Machine-learning estimates, not calculations

Sr(111) on Li2CO3(001) (zabuyelite structure) by ML-r2SCAN+rVV10 (remark: this method failed a lab check: a work of adhesion's change between two substrates) → work of separation 0.52 J/m²